# Properties predicted by machine learning for materials that may not exist (not simulated directly)

Mg2Ga2Te3S2 [P-3m1] by ML-r²SCAN+rVV10 and r²SCAN -> e⁻ polaron eff. mass 0.29 m₀
ordered HgW1.5Mo0.5Se4 [P-3m1] by ML-r²SCAN -> e⁻ polaron eff. mass 0.5 m₀